Output of a DFT surrogate for materials that may not exist (not simulated directly):

[ML-r²SCAN+rVV10 with HSE06 band edges] tetragonal BiOF(001) grown on cubic BN(110): hole barrier from the film into the substrate = -1.71 eV